Estimated by a model fitted to DFT

Within ML-predicted r²SCAN+rVV10, P63/mmc Na3P(10-10) on Cmcm Ca3VN3(010) is found to have a W_sep of 0.83 J m-2. Within ML-predicted r²SCAN+rVV10, a zirconium trialuminide (001)/barium magnesium tungstate (100) junction (remark: this method failed a lab check: work of separation) is found to have a W_sep of 2.33 J m-2. Within ML-predicted r²SCAN+rVV10, Im-3m V(110) on I4/mmm TaNi2(110) is found to have a W_sep of 4.94 J m-2. an actinium oxybromide (001)/lead selenide (100) junction was studied in ML-predicted r²SCAN+rVV10, where its W_sep equals 0.43 J m-2. Within ML-predicted r²SCAN+rVV10, a calcium peroxide (001)/SrZnF₄(001) junction is found to have a W_sep of 0.75 J m-2. Within ML-predicted r²SCAN+rVV10, sodium(110) deposited on bismuth oxide (−101) (remark: this method failed a lab check: a work of adhesion's change between two substrates) is found to have a W_sep of 0.77 J m-2. Within ML-predicted r²SCAN+rVV10, Pm-3m LiTl(111) on R-3 ZnSnF6(01-12) (remark: this method failed a lab check: work of separation) is found to have a W_sep of 1.13 J m-2. a silicon carbide (110) [F-43m]/rubidium tetrafluoroaluminate (001) junction was studied in ML-predicted r²SCAN+rVV10, where its W_sep equals 0.2 J m-2. Within ML-predicted r²SCAN+rVV10, a dicobalt boride (211)/silver subfluoride (01-11) junction is found to have a W_sep of 2.23 J m-2. Within ML-predicted r²SCAN+rVV10, a dihafnium sulfide (10-12)/potassium bromide (100) junction (remark: this method failed a lab check: work of separation) is found to have a W_sep of 0.59 J m-2. a LaMg₂(110)/ditantalum nitride (10-10) junction was studied in ML-predicted r²SCAN+rVV10, where its W_sep equals 2.86 J m-2. Fm-3m Ir(110) on Immm Ti3B4(001) was studied in ML-predicted r²SCAN+rVV10, where its W_sep equals 5.61 J m-2. Within ML-predicted r²SCAN+rVV10, thallium(0001) deposited on rutile-structured silica(100) (remark: this method failed a lab check: a work of adhesion's change between two substrates) is found to have a W_sep of 0.45 J m-2. Within ML-predicted r²SCAN+rVV10, P-6m2 WN(10-10) on Pbcm PbO(100) (remark: this method failed a lab check: work of separation) is found to have a W_sep of 0.5 J m-2. P63/mmc BaNiO3(10-10) on C2/c SnNb2O6(100) was studied in ML-predicted r²SCAN+rVV10, where its W_sep equals 1.39 J m-2. Within ML-predicted r²SCAN+rVV10, a Ru₅Si₃(010)/calcium metaniobate (100) junction (remark: this method failed a lab check: work of separation) is found to have a W_sep of 0.78 J m-2. a hexagonal boron nitride (0001)/iron monosilicide (110) junction was studied in ML-predicted r²SCAN+rVV10, where its W_sep equals 0.37 J m-2. Within ML-predicted r²SCAN+rVV10, CuAu(101) on PtSi(111) (MnP structure) (remark: this method has passed no lab check, and failed one on pairs that react) is found to have a W_sep of 2.26 J m-2. Within ML-predicted r²SCAN+rVV10, a dititanium oxide (01-11)/silver indium sulfide (110) junction (remark: this method failed a lab check: work of separation) is found to have a W_sep of 2.23 J m-2. Pm-3m LaSn3(100) on Cmcm Hf3AlN(010) was studied in ML-predicted r²SCAN+rVV10, where its W_sep equals 3.36 J m-2. Within ML-predicted r²SCAN+rVV10, a discandium carbide (0001)/Ca₂AsI(0001) junction (remark: this method failed a lab check: work of separation) is found to have a W_sep of 0.71 J m-2. Within ML-predicted r²SCAN+rVV10, a ditantalum boride (101)/Gd₂BiO₂(103) junction is found to have a W_sep of 2.69 J m-2. Fd-3m Ti2C(100) on Pnma GeS(100) was studied in ML-predicted r²SCAN+rVV10 (remark: this method failed a lab check: work of separation), where its W_sep equals 2.16 J m-2. Within ML-predicted r²SCAN+rVV10, an ErAuSn(110)/sodium fluoride (100) junction is found to have a W_sep of 0.7 J m-2. a cadmium(0001)/Hf₂Ge(101) junction was studied in ML-predicted r²SCAN+rVV10, where its W_sep equals 1.99 J m-2. a nickel subsulfide (10-11)/rhombohedral indium monoselenide (0001) junction was studied in ML-predicted r²SCAN+rVV10 (remark: this method failed a lab check: work of separation), where its W_sep equals 0.39 J m-2. Within ML-predicted r²SCAN+rVV10, a rubidium chloride (100)/cubic carbon(111) junction is found to have a W_sep of 0.25 J m-2. Within ML-predicted r²SCAN+rVV10, a lead(110)/RbErO₂(10-14) junction (remark: this method failed a lab check: work of separation) is found to have a W_sep of 0.58 J m-2. a magnesium(0001)/SrAg₅(0001) junction was studied in ML-predicted r²SCAN+rVV10, where its W_sep equals 1.75 J m-2. Ce(111) on TaSi2(11−21) (C40 structure) was studied in ML-predicted r²SCAN+rVV10 (remark: this method has passed no lab check, and failed one on pairs that react), where its W_sep equals 3.06 J m-2. Pm-3m ScRh3(110) on F-43m GaAs(100) was studied in ML-predicted r²SCAN+rVV10 (remark: this method failed a lab check: work of separation), where its W_sep equals 3.47 J m-2. Within ML-predicted r²SCAN+rVV10, a Zr₃Al₃C₅(0001)/yttrium hexaboride (111) junction is found to have a W_sep of 2.15 J m-2.